Estimated by a model fitted to DFT

With ML-r2SCAN, we obtain for interstitial Ga diffusion in ZnSe [F-43m] (zinc-blende, charge +3) a migration barrier of 1.27 eV.

With surrogate r2SCAN, we obtain for N migration by the vacancy mechanism in ZrO2 [P42/nmc] (tetragonal, on O's site, paired with a vacancy of O, charge -1) an activation energy for migration of 2.3 eV.

With surrogate r2SCAN, we obtain for Mo_i [+2] in wurtzite BeO a migration barrier of 2.01 eV.

Calculations on vacancy-mediated Ru_C (V_C partner) in charge state -1 in C (diamond-cubic) with ML-HSE06 yield an activation energy for migration of 7.88 eV.

With ML-estimated r2SCAN, we obtain for Au in interstitial configuration in charge state -1 in SiC (3C) a hopping barrier for long-range diffusion of 1.96 eV.

With estimated r2SCAN, we obtain for the Si_Ga–V_Ga complex carrying total charge -2 in GaP [F-43m] (zinc-blende) an energy barrier for diffusion (excluding formation) of 2.49 eV.

Calculations on mobile interstitial N with charge -1 in Ga2O3 (β-phase) with ML-r2SCAN yield a migration energy of 1.34 eV.

With ML-r2SCAN, we obtain for Re substituting N and migrating via a N vacancy in TaN (WC-type) a kinetic barrier to long-range diffusion of 4.86 eV.

With ML-estimated HSE06, we obtain for As interstitial, q = -1 in ZrSiO4 (zircon-type) a long-range migration barrier of 0.65 eV.

With ML-r2SCAN, we obtain for the +1 state of P_i in wurtzite AlN an activation energy for migration of 1.16 eV.

With ML-predicted r2SCAN, we obtain for Cl(i) in the +1 charge state in La2O3 (hexagonal) a migration energy of 1.11 eV.

With ML-estimated r2SCAN, we obtain for Ta atom at an interstitial site with charge 0 in CdTe [F-43m] (zinc-blende) an activation energy for migration of 1.07 eV.

Calculations on Au_i^-1 in In0.5Ga0.5As, with In and Ga in alternate (001) planes (the real alloy is mostly random) with ML-estimated HSE06 yield a diffusion barrier of 0.59 eV.

With ML-estimated HSE06, we obtain for Be_int carrying total charge 0 in Si3N4 [P63/m] (β-phase) a migration energy of 0.64 eV.

With surrogate r2SCAN, we obtain for S_O + V_O complex with charge 0 in LiTaO3 [R3c] (rhombohedral) a migration barrier of 3.44 eV.

With ML-estimated r2SCAN, we obtain for Co interstitial in the +2 charge state in Al2O3 [C2/m] (θ-phase) a hopping barrier for long-range diffusion of 0.46 eV.

With ML-HSE06, we obtain for mobile interstitial Sc, q = +3 in orthorhombic YF3 a kinetic barrier to long-range diffusion of 1.74 eV.

With surrogate HSE06, we obtain for F_O–V_O pair in charge state +3 in TiO2 (rutile) a kinetic barrier to long-range diffusion of 1.13 eV.

With ML-estimated HSE06, we obtain for Mn_int in the 0 charge state in HfZrO4 (ordered ferroelectric) a migration enthalpy of 1.83 eV.

Calculations on Rh-site Zr with an adjacent Rh vacancy in Rh [Fm-3m] (fcc) with estimated r2SCAN yield a rate-limiting migration barrier of 1.88 eV.

Calculations on substitutional Ge on the Zn sublattice diffusing with a Zn vacancy, q = 0 in wurtzite ZnO with estimated HSE06 yield a diffusion barrier of 1.77 eV.

With surrogate r2SCAN, we obtain for the Ge_N-V_N pair in rock-salt ZrN an energy barrier for diffusion (excluding formation) of 3.9 eV.

Calculations on diffusing S interstitials with charge +1 in zinc-blende GaAs with surrogate r2SCAN yield a migration barrier of 0.93 eV.

Calculations on the +1 state of Cr in interstitial configuration in litharge-type SnO with estimated r2SCAN yield a migration energy of 0.72 eV.

With ML-r2SCAN, we obtain for the interstitial Zr atom, q = +1 in zinc-blende AlAs an activation energy for migration of 2.11 eV.

With ML-estimated HSE06, we obtain for vacancy-assisted C on O sites (with V_O) in charge state 0 in rutile GeO2 a migration energy of 2.87 eV.

Calculations on substitutional Se on the N sublattice diffusing with a N vacancy in the +2 charge state in GaN [P63mc] (wurtzite) with ML-estimated r2SCAN yield a migration barrier of 4.29 eV.

Calculations on interstitially diffusing W with charge 0 in ZnTe [F-43m] (zinc-blende) with ML-HSE06 yield a migration barrier of 1.15 eV.

With ML-estimated HSE06, we obtain for Hf on interstitial sites with charge +4 in Sc2O3 (bixbyite) a hopping barrier for long-range diffusion of 2.17 eV.

Calculations on migration of interstitial N in In2O3 [Ia-3] (bixbyite, charge +5) with ML-estimated r2SCAN yield a migration enthalpy of 1.59 eV.

With ML-estimated r2SCAN, we obtain for interstitially diffusing Cl [+1] in MgO (rock-salt) a kinetic barrier to long-range diffusion of 1.47 eV.

With ML-estimated r2SCAN, we obtain for As interstitial in the +5 charge state in rhombohedral LaAlO3 a migration barrier of 2.92 eV.